Predictions of a model fitted to DFT for materials that may not exist:

At the ML-r2SCAN with HSE06 band edges level, the Ni<sub>3</sub>Sn<sub>4</sub>/CdS(10-10) interface (remark: this method failed a lab check) shows a φ<sub>Bp</sub> of 1.79 eV. At the ML-r2SCAN with HSE06 band edges level, the ZrGe<sub>2</sub>/α-Ga<sub>2</sub>O<sub>3</sub>(0001) interface (remark: this method failed a lab check) shows a φ<sub>Bp</sub> of 4.32 eV. According to ML-r2SCAN with HSE06 band edges, the Pd<sub>3</sub>Sn/AlSb(001) interface (remark: this method failed a lab check) has a φ<sub>Bp</sub> of 0.61 eV. At the ML-r2SCAN with HSE06 band edges level, Nb2Se on AlN(0001) (remark: this method failed a lab check) shows a φ<sub>Bp</sub> of 3.66 eV. At the ML-r2SCAN with HSE06 band edges level, NbIr3 on SiGe(001) (remark: this method failed a lab check) shows a φ<sub>Bp</sub> of 0.31 eV. At the ML-r2SCAN with HSE06 band edges level, the ErSi/SiGe(100) interface (remark: this method failed a lab check; 4f levels left out) shows a φ<sub>Bp</sub> of 0.50 eV. At the ML-r2SCAN with HSE06 band edges level, the Ti<sub>3</sub>Ga/N-terminated diamond(111) interface (remark: this method failed a lab check) shows a φ<sub>Bp</sub> of 3.08 eV. According to ML-r2SCAN with HSE06 band edges, the CoGa<sub>3</sub>/diamond(110) interface (remark: this method failed a lab check) has a φ<sub>Bp</sub> of 1.00 eV. At the ML-r2SCAN with HSE06 band edges level, the Mg/diamond(110) interface (remark: this method failed a lab check) shows a φ<sub>Bp</sub> of 1.03 eV. According to ML-r2SCAN with HSE06 band edges, the Sr/O-terminated diamond(100) interface (remark: this method failed a lab check) has a φ<sub>Bp</sub> of 1.46 eV. At the ML-r2SCAN with HSE06 band edges level, the TiIr/GaN(000-1) interface (remark: this method failed a lab check) shows a φ<sub>Bp</sub> of 2.51 eV. According to ML-r2SCAN with HSE06 band edges, the HfPt<sub>3</sub>/AlN(10-10) interface (remark: this method failed a lab check) has a φ<sub>Bp</sub> of 2.74 eV. According to ML-r2SCAN with HSE06 band edges, the TaPt<sub>3</sub>/Ga<sub>2</sub>AsSb(001) interface (remark: this method failed a lab check) has a φ<sub>Bp</sub> of 0.21 eV. At the ML-r2SCAN with HSE06 band edges level, ZrMo2 on Si(001), with segregated Mo (remark: this method failed a lab check) shows a φ<sub>Bp</sub> of 0.76 eV. According to ML-r2SCAN with HSE06 band edges, the TiAl<sub>2</sub>/AlSb(001) interface (remark: this method failed a lab check) has a φ<sub>Bp</sub> of 0.63 eV. According to ML-r2SCAN with HSE06 band edges, the Ni<sub>2</sub>P/AlGaN<sub>2</sub>(10-10) interface (remark: this method failed a lab check) has a φ<sub>Bp</sub> of 2.35 eV. At the ML-r2SCAN with HSE06 band edges level, the ErBi/β-Ga<sub>2</sub>O<sub>3</sub>(100) interface (remark: this method failed a lab check; 4f levels left out) shows a φ<sub>Bp</sub> of 4.05 eV. At the ML-r2SCAN with HSE06 band edges level, the YIn/BeTe(001) interface (remark: this method failed a lab check) shows a φ<sub>Bp</sub> of 1.18 eV. According to ML-r2SCAN with HSE06 band edges, the La<sub>5</sub>Si<sub>3</sub>/6H-SiC(000-1) interface (remark: this method failed a lab check) has a φ<sub>Bp</sub> of 1.18 eV. According to ML-r2SCAN with HSE06 band edges, YAu on InAs(001) (remark: this method failed a lab check) has a φ<sub>Bp</sub> of 0.91 eV. At the ML-r2SCAN with HSE06 band edges level, the PdSb<sub>2</sub>/6H-SiC(000-1) interface (remark: this method failed a lab check) shows a φ<sub>Bp</sub> of 1.66 eV. At the ML-r2SCAN with HSE06 band edges level, V3Ir on GaN(10-10) (remark: this method failed a lab check) shows a φ<sub>Bp</sub> of 2.38 eV. According to ML-r2SCAN with HSE06 band edges, Sr5Si3 on InGaAs2(001) (remark: this method failed a lab check) has a φ<sub>Bp</sub> of 0.74 eV. At the ML-r2SCAN with HSE06 band edges level, the Ni<sub>3</sub>Si/4H-SiC(0001) interface (remark: this method failed a lab check) shows a φ<sub>Bp</sub> of 1.60 eV.